Learned estimates of DFT results for known or invented materials (not calculations).

V$_{2}$In$_{3}$P$_{4}$F$_{18}$ (No. 4) by ML-r2SCAN+rVV10 -> cohesive energy 4.26 eV/atom
Ag$_{3}$Bi (No. 221) by ML-DFT-r2SCAN -> cohesive energy 2.63 eV/atom
Cs$_{4}$CdP$_{2}$ (No. 166) by ML-r2SCAN+rVV10 -> cohesive energy 2.12 eV/atom
Sc$_{2}$Mn (No. 129) by ML-DFT-r2SCAN -> cohesive energy 3.75 eV/atom
RbPoO$_{3}$ (No. 221) by ML-DFT-r2SCAN -> cohesive energy 3.41 eV/atom
Li$_{2}$PtO$_{2}$ (No. 139) by ML-DFT-r2SCAN -> cohesive energy 4.32 eV/atom
BaLaBSe$_{4}$ (No. 11) by ML-DFT-r2SCAN -> cohesive energy 4.82 eV/atom
HfTi$_{16}$Si$_{7}$ (No. 97) by ML-DFT-r2SCAN -> cohesive energy 5.42 eV/atom
Hf3In2Zn7 (R-3m) by ML-DFT-r2SCAN -> cohesive energy 3.01 eV/atom
Sn$_{2}$W$_{3}$Mo$_{4}$ (No. 164) by ML-DFT-r2SCAN -> cohesive energy 5.75 eV/atom
C$_{13}$H$_{16}$N$_{2}$O$_{9}$ (No. 4) by ML-r2SCAN+rVV10 -> cohesive energy 4.82 eV/atom
PrHf$_{3}$N$_{5}$ (No. 63) by ML-DFT-r2SCAN -> cohesive energy 7.12 eV/atom